Surrogate-model predictions

formula; method; remark; work of separation [J/m²]
Fm-3m Co2MnGe(110) on Immm Sr2PdO3(001); estimated r2SCAN+rVV10; this method failed a lab check: work of separation; 1.31